Surrogate-model predictions

With surrogate hybrid DFT (HSE06), we obtain for a Na interstitial defect paired with a vanadium interstitial defect in m-ZrO2 (remark: shallow levels aren't counted) a (0/-1) charge transition level below the CBM of 0.21 eV.